Surrogate-model predictions

| crystal | method | remark | result |
|---|---|---|---|
| hexagonal Ti(0001) grown on hexagonal Lu(101̄0) | estimated r2SCAN+rVV10 | - | interface separation energy 3.3 J m-2 |
| tetragonal FePt(100) grown on tetragonal MnIr(110) | estimated r2SCAN+rVV10 | - | interface separation energy 4.6 J m-2 |
| Sc(0001) on RuB2(210) (ruthenium diboride structure) | estimated r2SCAN+rVV10 | this method has passed no lab check, and failed one on pairs that react | work of interfacial separation per unit area 4.4 J m-2 |
| hexagonal Hf₅Si₃(101̄0) grown on cubic GaAs(110) | estimated r2SCAN+rVV10 | this method failed a lab check: work of separation | interface separation energy 2.5 J m-2 |
| Pnma SrSnO3(010) on I-4 ZnGa2Se4(100) | estimated r2SCAN+rVV10 | - | interface separation energy 0.4 J m-2 |
| orthorhombic BeO₂H₂(001) grown on cubic BaS(100) | estimated r2SCAN+rVV10 | - | interface separation energy 0.7 J m-2 |
| cubic Ar(100) grown on monoclinic GdNbO₄(110) | estimated r2SCAN+rVV10 | - | interface separation energy 0.2 J m-2 |
| cubic YP(100) grown on hexagonal NiSb(101̄0) | estimated r2SCAN+rVV10 | - | interface separation energy 0.8 J m-2 |
| CuZn(110) on a LiYF₄(112) substrate | estimated r2SCAN+rVV10 | this method failed a lab check: a work of adhesion's change between two substrates | work of interfacial separation per unit area 0.4 J m-2 |
| hexagonal LaCu₂(101̄0) grown on cubic GaAs(110) | estimated r2SCAN+rVV10 | this method failed a lab check: work of separation | interface separation energy 1.9 J m-2 |
| P63/mmc MoTe2(0001) on P63mc AlN(0001)B | estimated r2SCAN+rVV10 | - | interface separation energy 0.5 J m-2 |
| P6222 NbGe2(10-10) on P-1 HfZrO4(101) [baddeleyite (-101)] | estimated r2SCAN+rVV10 | this method failed a lab check: work of separation | interface separation energy 1.8 J m-2 |
| Pm-3m Fe4N(110) on Pnnm FeP2(001) | estimated r2SCAN+rVV10 | this method failed a lab check: work of separation | interface separation energy 3.5 J m-2 |
| cubic Cu(111) grown on orthorhombic Ni₂Ge(101) | estimated r2SCAN+rVV10 | - | interface separation energy 3.1 J m-2 |
| RuAl(110) on a PdCoO₂(011̄1) substrate | estimated r2SCAN+rVV10 | this method has passed no lab check, and failed one on pairs that react | work of interfacial separation per unit area 2.9 J m-2 |
| Pbcn FeAl3Si2(110) on Pmn21 Te2SO7(010) | estimated r2SCAN+rVV10 | this method failed a lab check: work of separation | interface separation energy 0.6 J m-2 |